Cd2Zn2SeS3 [C2] by ML-HSE06 => estimated energy band gap 2.38 eV
Al1 Ca2 In1 O7 Rb1 Sc1 [Cmc2_1, #36] by ML-HSE06 => estimated energy band gap 4.75 eV
potassium protactinium oxide KPa3O8 [R3, #146] by ML-DD-r²SCANH with spin-orbit coupling => estimated energy band gap 5.08 eV
indium tin iodide InSnI3 [R-3, #148] by ML-HSE06+D3 => estimated energy band gap 2.03 eV
Co1 Hf2 Ni2 Si1 Sn1 [Pmm2, #25] by ML-HSE06 => estimated energy band gap 0.00 eV
Ca4La3ScRe4N16 [P21/m] by ML-HSE06 => estimated energy band gap 2.68 eV
YBiAl15C11N15H26Te3 [P1] by ML-HSE06 => estimated energy band gap 2.41 eV
Cs2AgScF6 [Fm-3m] by ML-HSE06 => estimated energy band gap 5.78 eV
Ga1 O5 Sc1 Si1 [P-3, #147] by ML-HSE06 => estimated energy band gap 5.99 eV
B2 Li2 Na2 O5 [Cmcm, #63] by ML-HSE06 => estimated energy band gap 6.07 eV
In2 O8 Si1 Te1 [Cmmm, #65] by ML-HSE06 => estimated energy band gap 2.76 eV
AgRhO2 [R-3m] by ML-HSE06 => estimated energy band gap 2.11 eV